CuZnF4 (C2/c), (101) surface, from the bulk band edges
functional: ML-HSE06
ionization potential: 9.5 eV

LaTiClF6 (Pnma), (210) surface, from the bulk band edges
functional: ML-HSE06
ionization potential: 9.0 eV

(001)-oriented Be₄LiP₃ surface (I4̄m2), from the bulk band edges
functional: ML-r2SCAN+rVV10
ionization potential: 3.9 eV

(010)-oriented SnSeO₃ surface (P2₁/m), from the bulk band edges
functional: ML-HSE06
ionization potential: 6.2 eV

(001)-oriented Cd₂MgTe₂S surface (Cm), from the bulk band edges
functional: ML-r2SCAN+rVV10
ionization potential: 5.8 eV

(110)-oriented InY₃O₇ surface (Cmcm), from the bulk band edges
functional: ML-HSE06
ionization potential: 6.4 eV

(010)-oriented TiAs₁₀ surface (Cmc2₁), from the bulk band edges
functional: ML-HSE06
ionization potential: 5.1 eV

Ge4Te3S3 (P-1), (021) surface, from the bulk band edges
functional: ML-r2SCAN+rVV10
ionization potential: 5.4 eV

(011)-oriented Sn₂Be₂BaSb₃P₃ surface (P2₁), from the bulk band edges
functional: ML-r²SCAN
ionization potential: 4.2 eV

(011)-oriented C₁₃H₁₅N₃O₂ surface (Imma), from the bulk band edges
functional: ML-HSE06
ionization potential: 5.7 eV

Cd2GaAsS2 (Cmc21), (100) surface, from the bulk band edges
functional: ML-r2SCAN+rVV10
ionization potential: 5.6 eV

(0001)-oriented InGeWO₆ surface (P312), from the bulk band edges
functional: ML-r²SCAN
ionization potential: 5.3 eV

Sr3Ir2O7 (C2/c), (110) surface, from the bulk band edges
functional: ML-HSE06
ionization potential: 4.7 eV

SnSeO (P21/m), (001) surface, from the bulk band edges
functional: ML-r2SCAN+rVV10
ionization potential: 6.3 eV

(111̄)-oriented SrPo₂F₁₀ surface (C2/c), from the bulk band edges
functional: ML-HSE06
ionization potential: 9.1 eV

(001)-oriented BiSbTe₃ surface (Pnma), from the bulk band edges
functional: ML-HSE06
ionization potential: 5.2 eV

In3GaGe2Se2 (P42/nmc), (001) surface, from the bulk band edges
functional: ML-HSE06
ionization potential: 5.2 eV

(101)-oriented ZnMgS₂ surface (I4̄2d), from the bulk band edges
functional: ML-r²SCAN
ionization potential: 6.7 eV

(100)-oriented CuLuBa₂O₄ surface (P4/mmm), from the bulk band edges
functional: ML-HSE06
ionization potential: 3.9 eV

AgGaOS (Cc), (010) surface, from the bulk band edges
functional: ML-HSE06
ionization potential: 6.7 eV

Mn2TeW3S4O12 (C2), (11-1) surface, from the bulk band edges
functional: ML-r2SCAN+rVV10
ionization potential: 5.9 eV

(100)-oriented VAmO₄ surface (I4₁/amd), from the bulk band edges
functional: ML-r²SCAN
ionization potential: 6.3 eV

(010)-oriented C₁₀H₁₈Ni₂N₄O₁₀ surface (P1̄), from the bulk band edges
functional: ML-r2SCAN+rVV10
ionization potential: 5.4 eV

(110)-oriented AgLa₂SbS₅ surface (Ima2), from the bulk band edges
functional: ML-r²SCAN
ionization potential: 5.4 eV